Estimates, from a fitted model

# ML-estimated band gap [electronvolts]; ML-estimated Debye temperature [K]; ML-estimated bulk modulus [GPa]; ML-estimated Young's modulus [GPa]; ML-estimated formation energy [eV/atom]
lutetium praseodymium iron oxide Lu0.48Pr0.52FeO3 1.89 457 170 213 -2.82
SrMg2P2O8 7.28 499 73 96 -3.11
tin titanium oxide Sn0.7Ti0.3O2 3.51 605 200 270 -2.34
NdVI5O16 3.20 253 38 51 -1.01
SrAl2S4 4.96 337 42 62 -1.74
zinc mercury sulfide Zn0.96Hg0.04S 3.29 327 76 85 -1.01
K10Ba8B12O41 4.59 264 43 40.0 -2.49
Sb2S0.3W0.7O6 2.92 274 42 66 -1.68